All results below come from a machine-learned surrogate that estimates what the named method would give; none is a calculation or measurement. Some random noise has been added.

The entry for the Mo_i defect trapped by the S2V complex in diamond-cubic Ge records the ML-estimated HSE06 interstitial binding energy (relative to the existing neutral cluster and a distant neutral interstitial, positive if bound) as about 2.2 eV.
The E$_{b}$ (neutral defects, energy released on pairing) that ML-estimated HSE06 assigns to the complex formed by an Y atom occupying a Si lattice site and a H atom occupying a Si lattice site in zinc-blende Si$_{0.5}$Ge$_{0.5}$ (ordered alloy) is 2.5 eV.
As for Mg_Si–Zn_Ge in zincblende Si₀.₅Ge₀.₅ (F-43m, an ordered alloy), the binding energy of the complex (positive = bound) for neutral pair from neutral constituents with ML-estimated HSE06 comes out at 1.0 eV.
The value we adopt for the ML-estimated HSE06 E_bind (neutral pair from neutral constituents, positive if bound) of Au on Si's site next to interstitial Co in diamond cubic Si (Fd-3m) is about 1.29 eV.
Applied to Sb(Ge)–Zr(i) in α-germanium, ML-estimated HSE06 gives the pair binding energy (neutral pair from neutral constituents, positive if bound) as 0.9 eV.
ML-estimated HSE06 | the Ta_i defect added to the dopant-decorated vacancy SV in diamond-cubic Ge (Fd-3m) | attachment energy (one extra neutral interstitial joining a neutral cluster, positive if bound) | 3.0 eV
The complex binding energy (neutral defects, positive = bound) that ML-estimated HSE06 assigns to interstitial H neighboring a Ba dopant on a Si site in zinc-blende SiGe (ordered arrangement of the alloy atoms) is about 1.8 eV.
In ML-estimated HSE06, the pairing energy (isolated defects minus complex) for neutral defects associated with interstitial O next to interstitial S in zinc-blende SiGe (F-43m, an ordered alloy) is about 0.5 eV.
Q: What is the ML-estimated HSE06 interstitial detachment energy (cost of moving the added interstitial far from the cluster, all species neutral) for a vacancy decorated with two Zn on adjacent substitutional sites in diamond-cubic Ge (Fd-3m) after capturing the Na interstitial? A: 2.11 eV.
What does ML-estimated HSE06 give for the binding energy (neutral defects, isolated defects minus complex) of a Hf_{Si}-F_{Ge} pair in zinc-blende Si₀.₅Ge₀.₅ (alloy with ordered site occupancy)? 2.6 eV.
Estimated complex binding energy for neutral pair from neutral constituents (positive means attraction) for a complex of P on a lattice site and Hf at an interstitial site (P(Si)–Hfᵢ) in diamond cubic silicon (Fd3̄m, no. 227) (ML-estimated HSE06): about 0.6 eV.
